Machine-learning estimates for materials that may not exist

With ML-r²SCAN, we obtain for OsSbTe in P2₁/c an electronic part of the relative permittivity (ε_el) of 17.6. With ML-r²SCAN, we obtain for CsPaB₂O₆ in Pmn2₁ a r2SCAN electronic dielectric constant of 3.01. With ML-HSE06, we obtain for KCo2F7 in Cmmm an electronic part of the relative permittivity (ε_el) of 2.58. With ML-HSE06, we obtain for rubidium vanadium sulfide (RbV₅S₈) in Cm an electronic part of the relative permittivity (ε_el) of 9.1. Calculations on Li₃V₃Cd₈Te₆S₈ in P1̄ with ML-r²SCAN yield a r2SCAN electronic dielectric constant of 7.06. Calculations on Li3W2N5 in Cmc21 with ML-r²SCAN yield a r2SCAN electronic dielectric constant of 5.55. Calculations on MgNi4O5 in P3m1 with ML-r2SCANh yield an electronic part of the relative permittivity (ε_el) of 4.55. With ML-PBE0, we obtain for SrScGaThO₆ in P4₂/mmc an electronic part of the relative permittivity (ε_el) of 4.12. Calculations on Sr2Si3Ni3I2F20 in P1 with ML-HSE06 yield an electronic part of the relative permittivity (ε_el) of 2.34. With ML-HSE06, we obtain for strontium tantalum niobium nitride (Sr₃Ta₂NbN₇) in P2₁/m an electronic part of the relative permittivity (ε_el) of 6.35. With ML-HSE06, we obtain for SrY2Mg5O9 in P31m an electronic part of the relative permittivity (ε_el) of 3.21. Calculations on TiOCl in Pmmn with ML-HSE06 yield an electronic part of the relative permittivity (ε_el) of 3.76. With ML-HSE06, we obtain for ScInO3 in P63/mmc an electronic part of the relative permittivity (ε_el) of 3.97. Calculations on calcium manganese titanium oxide (Ca₂MnTiO₆) in I4₁/amd with ML-HSE06, on the structure from r2SCAN+U yield an electronic part of the relative permittivity (ε_el) of 5.78. Calculations on Nd₈O₉Se₃ in P2₁/m with ML-HSE06 yield an electronic part of the relative permittivity (ε_el) of 4.91. With ML-HSE06, we obtain for BaAcO2Br in I4mm an electronic part of the relative permittivity (ε_el) of 3.57. With ML-r²SCAN, we obtain for Na₂Ti₃Si₃O₁₃ in Pbam a r2SCAN electronic dielectric constant of 3.64. With ML-r²SCAN, we obtain for CsMgAuSe2 in Cmme a r2SCAN electronic dielectric constant of 4.70. With ML-HSE06, we obtain for BaLaAlTiO₆ in R3̄m an electronic part of the relative permittivity (ε_el) of 4.58. Calculations on strontium tin oxide (SrSn₂O₃) in Pcca with ML-r²SCAN yield a r2SCAN electronic dielectric constant of 4.46. With ML-r²SCAN, we obtain for lead cadmium titanium oxide (PbCd₂TiO₆) in R3 an electronic part of the relative permittivity (ε_el) of 5.84. With ML-HSE06, we obtain for rubidium sodium zinc oxide (RbNaZn₂O₃) in P4₂/mnm an electronic part of the relative permittivity (ε_el) of 3.25. With ML-HSE06, we obtain for Zn₁₄Te₇As₄S₁₀ in P4̄2c an electronic part of the relative permittivity (ε_el) of 7.23. Calculations on Ga2IrNb3O12 in P21/c with ML-r²SCAN yield an electronic part of the relative permittivity (ε_el) of 7.00. Calculations on CoV(PO4)2F2 in P2221 with ML-HSE06 yield an electronic part of the relative permittivity (ε_el) of 4.02. With ML-r2SCAN+U and HSE06, we obtain for K₃Nb₂Mo₅Cl₁₂O₁₁ in P1̄ an electronic part of the relative permittivity (ε_el) of 3.81. Calculations on Cs₂ErCoSi₂S₇ in P2₁ with ML-r2SCAN+rVV10 and HSE06 yield an electronic part of the relative permittivity (ε_el) of 4.24. Calculations on sodium zinc palladium oxide (Na₂ZnPd₂O₆) in P1 with ML-HSE06 yield an electronic part of the relative permittivity (ε_el) of 5.28. Calculations on Sr2HoInSe5 in Cmc21 with ML-r2SCAN and r2SCAN+rVV10 yield an electronic part of the relative permittivity (ε_el) of 6.29. Calculations on calcium hydroxide bromide in P6₃mc with ML-HSE06 yield an electronic part of the relative permittivity (ε_el) of 2.94. Calculations on K2MgCl4 in I4/mmm with ML-r2SCAN and r2SCAN+rVV10 yield an electronic part of the relative permittivity (ε_el) of 2.47. Calculations on cadmium niobium vanadium oxide (CdNb₂V₂O₁₁) in R3̄m with ML-HSE06 yield an electronic part of the relative permittivity (ε_el) of 4.38.